Machine-learning estimates, not calculations

Task: estimate the surrogate HSE06 result for N at an interstitial site neighboring the O vacancy in monoclinic gallium oxide (remark: shallow levels aren't counted).
Answer: (+1/−1) level relative to the valence band maximum 3.59 eV

Q: What does surrogate HSE06 give for Cr at an interstitial site neighboring a B-on-Al substitution in α-alumina (remark: shallow levels aren't counted)?
A: The (+1/0) level relative to the valence band maximum is 4.87 eV.

Q: What does ML-estimated HSE06 give for a Sb-on-Si substitution neighboring an As-on-Si substitution in disilicon dinitride oxide (Si2N2O) (Cmc21, No. 36) (remark: shallow levels aren't counted)?
A: The (0/−2) level relative to the valence band maximum is 4.55 eV.

Task: estimate the ML-predicted HSE06 result for a Ta-on-Zr substitution neighboring a Si-on-O substitution in baddeleyite (zirconia) (remark: shallow levels aren't counted).
Answer: (−1/−2) level relative to the valence band maximum 5.07 eV

Task: estimate the estimated HSE06 result for a Nb-on-Ga substitution neighboring a Nb-on-Ga substitution in wurtzite gallium nitride (remark: shallow levels aren't counted).
Answer: (+2/+1) level relative to the valence band maximum 2.16 eV

Q: What does ML-estimated HSE06 give for an O-on-N substitution neighboring a La-on-Al substitution in wurtzite aluminum nitride (remark: shallow levels aren't counted)?
A: The (+1/−1) level relative to the valence band maximum is 4.9 eV.

Q: What does surrogate HSE06 give for Cr at an interstitial site neighboring a S-on-O substitution in monoclinic hafnium oxide (remark: shallow levels aren't counted)?
A: The (0/−1) level relative to the valence band maximum is 4.87 eV.

Task: estimate the surrogate HSE06 result for interstitial H next to interstitial Mn in 4H-SiC (P63mc) (remark: shallow levels aren't counted).
Answer: (0/−1) level relative to the valence band maximum 3 eV

Q: What does ML-predicted HSE06 give for a Sc-on-In substitution neighboring a Mg-on-In substitution in IGZO (InGaZnO4) (P2/m, No. 10) (modeled as an ordered alloy) (remark: shallow levels aren't counted)?
A: The (+1/0) level relative to the valence band maximum is 0.16 eV.

Q: What does ML-estimated HSE06 give for a Se-on-S substitution neighboring a Ge-on-Mo substitution in molybdenite (molybdenum disulfide) (P63/mmc, No. 194) (remark: shallow levels aren't counted)?
A: The (−1/−2) level relative to the valence band maximum is 0.8 eV.

Task: estimate the ML-estimated HSE06 result for N on As's site next to interstitial Cr in zinc-blende GaAs (F-43m) (remark: shallow levels aren't counted).
Answer: (+2/+1) level relative to the valence band maximum 0.02 eV

Task: estimate the surrogate HSE06 result for Co at an interstitial site neighboring a C-on-O substitution in hexagonal lanthanum oxide (P-3m1, No. 164) (remark: shallow levels aren't counted).
Answer: (+7/+5) level relative to the valence band maximum 2.27 eV